Estimates, from a fitted model

For each compound: ML-estimated formation enthalpy [eV per atom]; ML-estimated melting temperature T_m [K]
Fe$_{2}$Cd$_{3}$Cs$_{3}$Br$_{13}$: -1.31, 752
Bi$_{0.96}$Sb$_{0.04}$: 0.00, 537
Cr$_{0.2}$Ti$_{0.8}$C$_{1.007}$: -0.78, 2878
K$_{3}$O$_{4}$P: -2.52, 1310
Cu$_{2}$FeCd$_{2}$Tl$_{3}$Cl$_{13}$: -1.11, 635
GaMnLiHF$_{7}$: -2.79, 852
GdBi3: -0.55, 1110
K2TeS3O: -0.88, 644
ordered Mg$_{0.25}$Hg$_{0.75}$: -0.16, 567
LiGa2: -0.25, 747
Co$_{2}$PbTi: -0.18, 1515
N$_{2}$CaH$_{4}$: -0.58, 763
BOF: -2.82, 448
V$_{7}$O$_{3}$: -1.37, 2092
CsPbI$_{0.5}$Br$_{2.5}$: -1.36, 806
YS2: -2.00, 1764